ML estimates for real and hypothetical materials (not simulated directly):

CaBaNF (R3m)
functional: ML-DFT (r2SCAN)
electron effective mass including polaronic renormalisation: 0.95 m_0